At the ML-HSE06+SOC level, the Al$_{0.25}$Ga$_{0.75}$As$_{0.6875}$P$_{0.3125}$/In$_{0.125}$Ga$_{0.875}$As$_{0.6875}$P$_{0.3125}$ heterojunction on AlAs(001) (remark: this method failed a lab check) shows a hole barrier from the first layer into the second of -0.12 eV.